| formula | space group | theory | bulk modulus [GPa] |
|---|---|---|---|
| ScHgRbF$_{6}$ | P312 | ML-DFT-r2SCAN | 31.1 |